Rough figures, taken from calculations and perturbed at random

{"formula": "bulk hexagonal BN", "case": "aluminum atom occupying a boron site next to a vacant nitrogen site", "xc": "approximate HSE06", "binding energy (attraction positive) for Al_B(0) + v_N(0) → Al_B–v_N(0) [eV]": 3.31}
{"formula": "InGaZnO4", "sg": "P2/m", "case": "hafnium at an indium site paired with zinc substituting for gallium, an ordered alloy", "xc": "approximate HSE06", "binding energy of the 0 complex [eV]": 0.27}
{"formula": "α-Al2O3", "case": "Zr on the Al sublattice next to substitutional Ti on the Al site", "xc": "approximate HSE06", "stabilization energy of the pair in Ti_Al(0) + Zr_Al(0) → Ti_Al–Zr_Al(0) [eV]": 1.25}
{"formula": "diamond-cubic Ge", "case": "indium in place of one germanium atom beside bismuth in place of one germanium atom", "xc": "approximate HSE06", "binding energy (positive if they attract) (Fermi level at mid-gap) [eV]": 0.51}